Rough figures, taken from calculations and perturbed at random

| Crystal | Symmetry | System | Functional | Remark | Result |
|---|---|---|---|---|---|
| HfZrO4 | Pc | N on O's site next to W on Hf's site, an ordered alloy | approximate HSE06 | some electrons of N_O–W_Hf(-4) may be the host's own; some electrons of N_O–W_Hf(-5) may be the host's own; N_O–W_Hf(-5) may not be converged; a level of N_O–W_Hf may be missing | transition level below conduction band (-4/-5) 0.14 eV |
| monoclinic HfO2 | P21/c | S on O's site next to Ti on Hf's site | approximate HSE06 | - | transition level above valence band (+2/0) 2.44 eV |
| Mo | - | V_Mo-mediated Ag_Mo diffusion | approximate r²SCAN | - | migration barrier (in all three dimensions) 1.4 eV |
| 2H-MoS2 | P63/mmc | Se on S's site next to Ti on Mo's site | approximate HSE06 | - | transition level above valence band (0/-1) 0.37 eV |